{"formula": "glassy Sn₀.₄₁Zr₀.₄In₀.₁₉O₁.₉", "xc": "ML-DFT-r2SCAN", "remark": "a learned potential made the glass", "static dielectric constant": 17.6}
{"formula": "glassy Hf₀.₄₈La₀.₂₂Ti₀.₂₁Al₀.₀₉O₁.₈₅", "xc": "ML-DFT-r2SCAN", "remark": "a learned potential made the glass", "static dielectric constant": 20.9}
{"formula": "amorphous B76S24 oxynitride with 38% N", "xc": "ML-DFT-r2SCAN", "remark": "a learned potential made the glass", "static dielectric constant": 5.04}
{"formula": "glassy Si–N (42 at.% Si and 58 at.% N, 2.558 g/cc)", "xc": "ML-DFT-r2SCAN", "remark": "a learned potential made the glass", "static dielectric constant": 7.31}
{"formula": "amorphous Al85Ti15 oxide", "xc": "ML-DFT-r2SCAN", "remark": "a learned potential made the glass", "static dielectric constant": 10.7}
{"formula": "glassy Si₀.₁₉Sb₀.₁₉Te₀.₆₂", "xc": "ML-DFT-r2SCAN", "remark": "a learned potential made the glass", "static dielectric constant": 19.9}
{"formula": "glassy La₀.₄₈Zn₀.₃₁Si₀.₁₇B₀.₀₄O₁.₄₃", "xc": "ML-DFT-r2SCAN", "remark": "a learned potential made the glass", "static dielectric constant": 17.9}
{"formula": "glassy Sn₀.₇₅Si₀.₂₅O₂", "xc": "ML-DFT-r2SCAN", "remark": "a learned potential made the glass", "static dielectric constant": 11.7}
{"formula": "glassy Al₀.₇₃Si₀.₂₁Ca₀.₀₆O₁.₅₇", "xc": "ML-DFT-r2SCAN", "remark": "a learned potential made the glass", "static dielectric constant": 7.7}
{"formula": "amorphous Hf47Zr31Al22 oxynitride with 47% N", "xc": "ML-DFT-r2SCAN", "remark": "a learned potential made the glass", "static dielectric constant": 23.0}
{"formula": "glassy Si₀.₃₉Ge₀.₂₆Sn₀.₂₂P₀.₁₃O₂.₀₆", "xc": "ML-DFT-r2SCAN", "remark": "a learned potential made the glass", "static dielectric constant": 6.08}
{"formula": "amorphous In55Zn29Sn9Hf7 oxide", "xc": "ML-DFT-r2SCAN", "remark": "a learned potential made the glass", "static dielectric constant": 16.0}
{"formula": "amorphous Ga52Y32Si16 oxide", "xc": "ML-DFT-r2SCAN", "remark": "a learned potential made the glass", "static dielectric constant": 12.3}
{"formula": "glassy In₀.₆₈Sn₀.₂₄Zn₀.₀₈Ox", "xc": "ML-DFT-r2SCAN", "remark": "a learned potential made the glass", "static dielectric constant": 15.8}
{"formula": "glassy In₀.₁₁Ge₀.₄₂Si₀.₂As₀.₂₇", "xc": "ML-DFT-r2SCAN", "remark": "a learned potential made the glass", "static dielectric constant": 21.2}
{"formula": "glassy As₀.₀₉B₀.₁₄Te₀.₂₄Se₀.₅₃", "xc": "ML-DFT-r2SCAN", "remark": "a learned potential made the glass", "static dielectric constant": 13.8}